Machine-learning estimates, not calculations

[estimated r2SCAN+rVV10] monoclinic HfTe3 (001) deposited on tetragonal TaTe4 (100): work of separation per unit area = 0.3 J/m^2